Machine-learning estimates, not calculations

1. rock-salt MgO (#225), interstitial selenium diffusion, q = +2: ML-HSE06 hybrid DFT migration barrier 1.33 eV
2. hexagonal La2O3 (P-3m1), interstitial O next to interstitial vanadium (V, which isn't a vacancy): ML-HSE06 hybrid DFT pairing energy ((O<sub>i</sub>-vanadium<sub>i</sub>) (q = +3) formed from O<sub>i</sub> (q = 0) + vanadium<sub>i</sub> (q = +3), positive = bound) 0.38 eV
3. 4H-SiC, chlorine-indium pair (ClC–InSi): ML-HSE06 hybrid DFT (remark: shallow levels aren't counted) charge-state transition level (2-/-) under the CBM 0 eV
4. Ge-I, antimony-manganese pair (Sb<sub>Ge</sub>–Mn<sub>i</sub>): ML-estimated HSE06 hybrid DFT pairing energy ((Sb<sub>Ge</sub>-Mn<sub>i</sub>) (q = 0) formed from Sb<sub>Ge</sub> (q = +1) + Mn<sub>i</sub> (q = 0) + e⁻, positive = bound) 0.16 eV
5. beta-Ga2O3 (C2/m), C on O's site next to Re on Ga's site: estimated HSE06 hybrid DFT pairing energy (neutral pair from neutral constituents, positive = bound) 1.66 eV
6. bixbyite In<sub>2</sub>O<sub>3</sub> (#206), interstitial arsenic diffusion, q = -1: estimated r2SCAN meta-GGA migration barrier 1.43 eV
7. monoclinic ZrO<sub>2</sub> (#14), interstitial zinc diffusion, q = +2: ML-estimated HSE06 hybrid DFT migration barrier 2.14 eV
8. tetragonal SrTiO3 (I4/mcm), Sb on Sr's site next to interstitial N: surrogate HSE06 hybrid DFT (remark: shallow levels aren't counted) charge-state transition level (2+/4+) referenced to the VBM 1.75 eV
9. HfSiO<sub>4</sub> (#141), molybdenum-hydrogen pair (Mo<sub>Hf</sub>–H<sub>i</sub>): ML-predicted HSE06 hybrid DFT pairing energy (neutral pair from neutral constituents, positive = bound) 2.09 eV
10. cubic GaP, beryllium-chlorine pair (Be<sub>Ga</sub>–Cl<sub>i</sub>): ML-HSE06 hybrid DFT pairing energy ((Be<sub>Ga</sub>-Cl<sub>i</sub>) (q = 0) formed from Be<sub>Ga</sub> (q = -1) + Cl<sub>i</sub> (q = +1), positive = bound) 1.04 eV
11. ordered ferroelectric Hf<sub>0.5</sub>Zr<sub>0.5</sub>O<sub>2</sub> (#7), interstitial chromium diffusion, q = +1: surrogate r2SCAN meta-GGA migration barrier 2.16 eV
12. zinc-blende CdTe (#216), nickel-tantalum pair (NiCd–TaCd): ML-predicted HSE06 hybrid DFT pairing energy (neutral pair from neutral constituents, positive = bound) 0 eV